Rough figures, taken from calculations and perturbed at random

approximate HSE06 gives Si_Ga–Li_Ga in wurtzite gallium nitride an E(+/0) - E_VBM of 0.16 eV. approximate HSE06 gives Hf_Al–F_O in α-alumina (remark: some electrons of F_O–Hf_Al(-4) may be the host's own; some electrons of Hf_Al(-2) may be the host's own) an E_bind for F_O^{-} + Hf_Al^{2-} + e⁻ ⇌ (F_O-Hf_Al)^{4-} (positive means attraction) of 2.38 eV.